A machine-learned model estimated all of the following values to approximate the stated functional; they are not calculations or measurements. Some random noise has been added.

System: TiN(001) on TiSi-ended Ti5Si3(0001) with oxygen at a dose of 4.9e14 cm^-2 between them (remark: this method has passed no lab check, and failed one on pairs that react); functional: surrogate r²SCAN+rVV10; relaxed adhesion energy (work per area to split the interface, minimized over which surface keeps the impurity): 1.63 J/m2.
If you need the pairing energy (> 0 is attractive) for neutral defects for the N_Si–Ptᵢ complex in zinc-blende SiGe (ordered alloy), surrogate HSE gives 0.9 eV.
The table lists the surrogate r²SCAN energy of segregation (dopant at the optimal interface site minus dopant in the semiconductor) for a substitutional nitrogen atom at the boundary between SiGe(110) and a film of TiSi2 (C54) (remark: an idealized interface) as -3.2 eV.
In this work, the E_b (> 0 is attractive) for neutral defects for the Pt-Ru pair (Pt_i–Ru_Si) in zinc-blende Si0.5Ge0.5 (F-43m, ordered alloy) at the surrogate HSE level is 1.50 eV.
The table lists the surrogate HSE E_bind for neutral defects (positive if bound) for Mo on Zn's site next to P on Se's site in zinc-blende ZnSe (F-43m) as 3.43 eV.
For the Pt(111)/B-ended TiB2(0001) junction incorporating a sheet density of 9.0e14 fluorine atoms per cm² (remark: not checked against measurements), the surrogate r²SCAN relaxed work of separation (impurity left on the energetically preferred surface) is about 0.1 J/m2.
Applied to the Au(001)/Ni2B(112) stack with 5.9 hydrogen atoms per square nanometre between the layers (remark: not checked against measurements), surrogate r²SCAN gives the relaxed adhesion energy (work per area to split the interface, minimized over which surface keeps the impurity) as 1.8 J/m2.
Surrogate r²SCAN best-site segregation energy for a substitutional antimony atom located at the Si(110)/RhO2 boundary (remark: an idealized interface): -1.90 eV.
For a system consisting of arsenic occupying one Si site at the plane of contact between PtAl2 and Si(110) (remark: an idealized interface), the surrogate r²SCAN segregation energy (minimum dopant energy over interface sites minus its energy within the semiconductor) is about -0.89 eV.
